# Output of a DFT surrogate (not simulated directly)

When amorphous Si49Al29Y12Ta10 oxide is calculated with ML-hybrid DFT (HSE06) (remark: a learned potential made the glass), the predicted energy gap including band tails is 5.4 eV.
When amorphous Si–Sr–Y–Ta–O (21.8 at.% Si, 7.2 at.% Sr, 3.6 at.% Y, 3.2 at.% Ta and 64.2 at.% O) is calculated with an ML model of a learned potential, the density (d) is 3.6 g/cm^3.
When a tetragonal Bi2VCe4O12(110) slab (P-42m, tetragonal) is calculated with ML-DFT (r2SCAN), the surface formation energy is 0.7 J m⁻².
We ran ML-r2SCAN+rVV10 on I-42d ZnSnP2(110) on Cmcm BaZnOS(001) (remark: this method failed a lab check) and found that its work of separation is 0.7 J m⁻².